Predictions of a model fitted to DFT for possibly hypothetical materials (not simulated directly)

[ML-r²SCAN] Y15Zr8SnGe3Rh5 (space group #62): elastic shear modulus = 36.4 GPa
[ML-r2SCAN+U] Ca6Co5O15 (space group P-1): predicted Eg = 1.07 eV
[ML-r2SCAN+rVV10] In3Ga3As4P2 (space group #156): predicted Eg = 0.45 eV
[ML-DD-RSH-CAM] PtN2S2 (space group #12), H interstitial (remark: further charges may be stable): (0/-) level relative to the valence band maximum = 2.34 eV